Surrogate-model predictions

We ran ML-estimated r2SCAN on vacancy-assisted Ge on N sites (with V_N) in TaN [P-6m2] (WC-type) and found that its migration barrier is 4.5 eV.
When the +2 state of C in interstitial configuration in monoclinic HfO2 is calculated with ML-r2SCAN, the activation energy for migration is 1.35 eV.
When mobile interstitial Pd in the +2 charge state in diamond is calculated with ML-estimated HSE06, the kinetic barrier to long-range diffusion is 3.34 eV.
When Ni on interstitial sites in charge state +1 in ZnO (wurtzite) is calculated with estimated HSE06, the rate-limiting migration barrier is 0.42 eV.
We ran ML-predicted r2SCAN on vacancy-mediated Mo_C (V_C partner) in TaC [Fm-3m] (rock-salt) and found that its migration barrier is 5.65 eV.
When vacancy-mediated Br_O (V_O partner), q = +3 in Ga2O3 [C2/m] (β-phase) is calculated with surrogate HSE06, the migration barrier is 2.16 eV.
We ran estimated r2SCAN on Si atom at an interstitial site in the +4 charge state in zinc-blende ZnTe and found that its long-range migration barrier is 1.42 eV.
When interstitial Ge in the 0 charge state in orthorhombic YF3 is calculated with ML-predicted r2SCAN, the energy barrier for diffusion (excluding formation) is 0.63 eV.